# Properties predicted by machine learning for real and hypothetical materials

When a monoclinic FeAu2RhO4(11-2) slab [P2/m] (from the bulk band edges) is calculated with ML-r2SCAN+U, the VBM depth below vacuum is 5.05 eV.
We ran ML-r2SCAN+rVV10 on a tetragonal Ra2Sr2Bi2O(001) slab [I4/mmm] (from the bulk band edges) and found that its VBM depth below vacuum is 2.98 eV.
We ran ML-r2SCAN on the (001) surface of InPO4 [P4mm] (from the bulk band edges) and found that its VBM depth below vacuum is 7.80 eV.
We ran ML-r2SCAN on a tetragonal BeSnAs2(110) slab [I-42d] (from the bulk band edges) and found that its VBM depth below vacuum is 5.08 eV.